## WHfC (P3m1)
ML-r2SCAN meta-GGA results
ħω_p: 3.73 eV

## Mg6TiSnGe3Au11 (No. 69)
ML-r2SCAN meta-GGA results
ħω_p: 4.81 eV

## Sc3Ta2V4Ge12 (No. 12)
ML-r2SCAN, from the Fermi surface results
average unscreened plasma frequency: 2.04 eV

## La2Ni3CoAs4 (P-4m2)
ML-r2SCAN meta-GGA results
ħω_p: 2.98 eV

## Cu2Pd3Te4 (R-3m)
ML-r2SCAN+rVV10 results
ħω_p: 4.36 eV

## Ta2MoTcNi2Si4 (Pmm2)
ML-r2SCAN meta-GGA results
Drude plasma frequency calculated with r2SCAN: 2.22 eV

## Ba8Mg8Ge10C9 (No. 6)
ML-r2SCAN meta-GGA results
ħω_p: 2.44 eV

## Al8RhS8 (No. 225)
ML-r2SCAN meta-GGA results
ħω_p: 1.98 eV

## Sc6Fe2Te (Immm)
ML-r2SCAN meta-GGA results
Drude plasma frequency calculated with r2SCAN: 1.45 eV

## Sr3GaCu2As5 (No. 123)
ML-r2SCAN meta-GGA results
ħω_p: 3.89 eV

## PdAuSn4 (I-4m2)
ML-r2SCAN meta-GGA results
ħω_p: 6.16 eV

## CaMgRhPd (No. 216)
ML-r2SCAN meta-GGA results
ħω_p: 5.34 eV

## CaPd2Sb2 (No. 139)
ML-r2SCAN meta-GGA results
ħω_p: 4.91 eV

## Ta3Mo3C (No. 123)
ML-r2SCAN meta-GGA results
ħω_p: 4.90 eV

## Sr7Pd5 (No. 12)
ML-r2SCAN meta-GGA results
ħω_p: 2.39 eV

## Sr3Ni3Ga8 (C2/m)
ML-r2SCAN meta-GGA results
ħω_p: 3.23 eV

## BaSr14Ca (No. 123)
ML-r2SCAN meta-GGA results
ħω_p: 2.04 eV

## Ru3Al2Ge (P-3m1)
ML-r2SCAN meta-GGA results
ħω_p: 6.58 eV

## La2AgIn3 (Pmm2)
ML-r2SCAN meta-GGA results
ħω_p: 3.21 eV

## Ta2Co3Cu3 (No. 47)
ML-r2SCAN meta-GGA results
ħω_p: 3.01 eV

## Cu2ReC6 (No. 55)
ML-r2SCAN meta-GGA results
ħω_p: 3.29 eV

## AlHf2Ga (P4/mmm)
ML-r2SCAN meta-GGA results
ħω_p: 5.47 eV

## La4Pt2GaAg4 (No. 84)
ML-r2SCAN meta-GGA results
ħω_p: 2.81 eV

## Mg3Ir3CuGa2 (No. 189)
ML-r2SCAN meta-GGA results
ħω_p: 4.68 eV